## Ca5Ge2N6 (C2/c)
ML-r2SCAN results
estimated direct band gap: 2.61 eV

## CdMn2(PO4)2 (Amm2)
ML-r²SCAN+U shifted to the HSE06 gap results
Δn at 589 nm: 0.0173

## La3YGa3Co3Si2O18 (Ibca)
ML-r2SCAN results
Young's modulus of elasticity: 186 GPa

## ScGa3S6 (P3_1)
ML-r²SCAN+rVV10 results
pressure derivative of the band gap: -26 meV/GPa

## Ca3Sc2O5Se (P4/mmm)
ML-r2SCAN results
electron mass parallel to the c-axis: 0.64 m0

## Sr12YMg4Sc3 (I4/mmm)
ML-r2SCAN results
D(EF) with spin-orbit interaction: 0.85 per eV per atom

## Ca4Eu6Cd10Bi15 (C2/m)
ML-r2SCAN results
volume scaling exponent of the magnetic moment: -0.03

## Ag2InFeTe4 (P-1)
ML-r²SCAN+rVV10 results
speed of longitudinal sound waves: 2.94 km/s

## KHP3O2 (P21/c)
ML-r2SCAN results
Debye temperature θD from the average phonon frequency: 942 K

## CeN2 (I4/mmm)
ML-r2SCAN results
stiffness coefficient c44: 33.5 GPa

## SrGaN (P4/nmm)
ML-PBEsol results
net magnetization: 0.000 μB per atom

## C9Ba8O4S (P-1)
ML-r²SCAN+rVV10 results
stiffness coefficient c12: 34 GPa

## amorphous B0.944N0.056:H (29 at.% H, 1.968 g/cm3)
ML-r²SCAN+rVV10 results
remark: a learned potential made the glass
average bond length: 1.761 Å

## Y2Zn5Si4 (Immm)
ML-r2SCAN results
lightness (L*): 80.9

## Ag2ZnHfTe4 (I-42m)
ML-r²SCAN shifted to the HSE06 gap results
long-wavelength refractive-index anisotropy: 0.067

## CsY6NiRh5Al2Te2 (Cm)
ML-r2SCAN results
Young's modulus of elasticity: 64 GPa

## CsYSc3TaO9 (C2/m)
ML-HSE06 results
estimated direct band gap: 5.40 eV

## Sr7PbRh2O12 (R32)
ML-r2SCAN results
Debye temperature θD from the average phonon frequency: 532 K

## Hf3BiPd2 (C2/c)
ML-r²SCAN+rVV10 results
ratio of absorption cross-section to particle volume for a small sphere suspended in water at wavelengths of 400 to 700 nm: 14.5 μm²/μm³

## TiNb5Sn2 (P-4m2)
ML-r2SCAN results
bare intraband plasma frequency ħω_p: 3.24 eV

## CoLa2CuV4O16 (P1)
ML-HSE06 results
average volume per atom: 13.1 A^3/atom

## Tl2CaUSe4 (P2/m)
ML-r²SCAN+rVV10 shifted to the HSE06 gap results
long-wavelength refractive-index anisotropy: 0.108

## Hf2ZrS6 (C2/m)
ML-r²SCAN+rVV10 results
speed of longitudinal sound waves: 3.65 km/s

## Mn2TeCl2 (Ibam)
ML-r²SCAN+rVV10 results
formation energy per atom including spin-orbit coupling: -1.11 eV atom⁻¹

## SrCoF4 (P21/c)
ML-r²SCAN+U shifted to the HSE06 gap results
estimated absorption onset energy minus bandgap: 0.701 eV

## Ca3In2Ni2 (Cmmm)
ML-r2SCAN results
net magnetization: 0.001 μB per atom

## C16H10N4O8Zn2 (P2_1/c)
ML-r²SCAN+rVV10 shifted to the HSE06 gap results
n at 589 nm: 1.84

## SrLaF5 (C2/c)
ML-r²SCAN shifted to the HSE06 gap results
Abbe number: 98

## P3ScO9 (Cc)
ML-r²SCAN shifted to the HSE06 gap results
Abbe number: 69

## Sc5Mn4In (Imma)
ML-r2SCAN results
magnon bandwidth W: 223 meV

## Sc8Sb3PSe4 (R-3m)
ML-r2SCAN results
opaque-surface solar absorptance α_sol: 58.8 %

## SrVO3Br (Pnma), for T = 300 K
ML-r2SCAN results
median free path ℓ of the phonons that carry heat: 3.36 nm